Formula & Symmetry & Method & Remark & Estimated band gap [eV] \\
\hline
copper titanium tantalum oxide Cu3TiTa3O11 & No. 15 & ML-HSE & - & 2.62 \\
SmCrS3 & Pnma & ML-HSE & 4f levels left out & 1.10 \\
CoZr7Ti8O32 & I-42m & ML-HSE & - & 2.60 \\
C13H14N2O3 & P-1 & ML-HSE & - & 3.42 \\
TiSb(PO4)3 & No. 161 & ML-HSE & - & 4.47 \\
LiCaLaH6 & P3 & ML-HSE & - & 3.77 \\
mercury zinc molybdenum oxide Hg12Zn6MoO17 & No. 8 & ML-HSE & - & 0.56 \\
germanium monosulfide & No. 62 & an ML model of an optimally tuned hybrid with spin-orbit coupling & - & 1.76 \\
ordered Cd0.5Zn0.5O & No. 8 & ML-HSE & - & 1.40 \\
Ba2CaSiO & No. 123 & ML-HSE & - & 0.00 \\
Sb(BO3)(TeO3) & No. 143 & ML-DD-RSH-CAM with spin-orbit coupling & - & 5.23 \\
HgAs2O6 & P-31m & ML-HSE & - & 2.61 \\
silver rubidium neptunium chloride Ag2RbNpCl8 & No. 10 & ML-HSE & - & 0.30 \\
ordered Ba0.5Sr0.5Mg5Sb4 & No. 160 & ML-HSE & - & 1.09 \\
cesium lithium uranium telluride Cs2Li2UTe4 & No. 12 & ML-HSE & - & 1.81 \\
lithium gold manganese telluride LiAu2MnTe4 & No. 111 & ML-DD-r²SCANH with spin-orbit coupling & - & 0.20 \\
Cu4Te3S & P-3m1 & ML-HSE & - & 0.00 \\
scandium niobium chromium oxide Sc12Nb12CrO12 & No. 162 & ML-HSE & - & 0.00 \\
ordered Ba0.5Ca1.5BiS4 & No. 94 & ML-HSE & - & 1.59 \\
CaZnTe2 & Pmn21 & ML-HSE & - & 2.07 \\
silver zinc oxide Ag2Zn2O5 & No. 164 & ML-HSE & - & 0.20 \\
silver gold sulfide Ag3AuS2 & No. 87 & ML-HSE & - & 1.95 \\
Ce3InC & Pm-3m & ML-HSE & - & 0.00 \\
In4Al2O9 & Cmcm & ML-HSE & - & 3.45 \\
GaPSe2O2 & No. 16 & ML-HSE06+D3 & - & 3.11 \\
C14H6Ag2Cl2NiO10 & No. 2 & ML-HSE & - & 3.48 \\
C3H8S2 & C222 & ML-HSE & - & 4.78 \\
ordered Ba0.5Sr0.5CrO4 & No. 2 & ML-HSE & - & 4.23 \\
potassium tin oxide K2Sn2O5 & No. 160 & ML-HSE & - & 3.16 \\
YCu3Te3 & Pnnm & ML-HSE & - & 1.03 \\
Rb3Cu2Ag3Br6Cl5 & P-3m1 & ML-HSE & - & 0.00 \\
C18H36N8O8S2 & No. 2 & ML-HSE & - & 4.57 \\